Surrogate-model predictions

- NbAu2(10-11)/NdZn(110): surrogate r²SCAN+rVV10 work of separation W_sep 2.9 J m⁻²
- Hf2Te(001)/hexagonal La(0001): surrogate r²SCAN+rVV10 work of separation W_sep 1.63 J m⁻²
- Si3N4(0001) (α-silicon nitride type)/Ti(0001) interface: surrogate r²SCAN+rVV10 (remark: this method failed its lab check) work of separation W_sep 4.13 J m⁻²
- ThTe(110)/CuGaS2(101): surrogate r²SCAN+rVV10 (remark: this method failed a lab check: work of separation) work of separation W_sep 1.52 J m⁻²
- Gd3NbO7(100)/cubic CuI(110): surrogate r²SCAN+rVV10 work of separation W_sep 0.79 J m⁻²
- Ag2F(10-10)/Co2B(110): surrogate r²SCAN+rVV10 work of separation W_sep 2.41 J m⁻²
- Ta2C(01-11)/VH2(111): surrogate r²SCAN+rVV10 work of separation W_sep 3.1 J m⁻²
- Fd-3m Ti2C(110) on I41/amd Sn(100): surrogate r²SCAN+rVV10 work of separation W_sep 3.45 J m⁻²